The numbers that follow are not calculations or measurements: all are machine-learned estimates of what the specified method would give. Some random noise has been added.

If surrogate DFT-r2SCAN is used for an extra Ta atom between lattice sites located at the Si (111)/VGe2 boundary (remark: an idealized interface), the resulting minimum segregation energy (interface minus semiconductor interior, at the most favourable site) is -2.5 eV.
What does surrogate DFT-r2SCAN give for the segregation energy (dopant energy at the best interface site minus that inside the semiconductor) of Zn substituting for Si sitting between the Ta0.8B0.2O2.3 film and the Si3Ge (001) surface (remark: an idealized interface; a learned potential made the glass)? -0.1 eV.
At the surrogate DFT-r2SCAN level, the segregation energy (energy change on moving the dopant from inside the semiconductor to its most stable interface site) for B at a site normally held by Si at the interface that Si (111) forms with Pt (fcc) (remark: an idealized interface) is -0.18 eV.
Our surrogate DFT-r2SCAN estimate of the dopant segregation energy (positive if the dopant prefers the semiconductor interior to every interface site) for the Mo3Ge/Si (111) heterointerface hosting a single Ni interstitial (remark: an idealized interface) is -1.70 eV.
For Zr at an interstitial site where Os (hcp) meets Ge (100) (remark: an idealized interface), the interfacial dopant segregation energy expected from surrogate DFT-r2SCAN is -3.2 eV.
Result for the Ir (fcc)/SiGe (110) interface with a single Mn interstitial (remark: an idealized interface), surrogate DFT-r2SCAN level, interface segregation energy: -1.9 eV.
For Ga on the Si sublattice at the boundary between Si (111) and a film of LaSe (remark: an idealized interface), the dopant segregation energy at the surrogate DFT-r2SCAN level of theory is about -1.1 eV.
Applied to Sb occupying one Si site at the boundary between Si (111) and a film of Lu3Si5 (remark: an idealized interface), surrogate DFT-r2SCAN gives the interface segregation energy (lowest-energy interface site minus semiconductor bulk site) as -0.8 eV.
Checked the surrogate DFT-r2SCAN interfacial segregation energy for an extra B atom between lattice sites at the buried interface of YZn (relaxed from COD 1541248)-covered Si (100) (remark: an idealized interface) and got -3.94 eV.
With surrogate DFT-r2SCAN, the segregation energy (best interface site versus semiconductor bulk, negative values favour pile-up) for an interface between Pb and SiGe (110) containing a single Fe interstitial (remark: an idealized interface) is -0.9 eV.
For the solute segregation energy (energy with the dopant at its preferred interface site less that with it in the semiconductor) of a single Ga atom replacing Si at the interface between Ga0.7La0.3O1.5 and Si (100) (remark: an idealized interface; a learned potential made the glass), surrogate DFT-r2SCAN yields about 0.4 eV.
